Surrogate-model predictions for known or invented materials.

Crystal; Functional; Remark; Result
ZnSe(110) on top of SrSe(100); ML-r2SCAN+rVV10; this method failed a lab check; ideal work of separation 0.34 J/m^2
single-layer PtTe2/Zr(10-10) interface; ML-r2SCAN+rVV10 with HSE06 band edges; this method failed a lab check; Φ_Bn 1.27 eV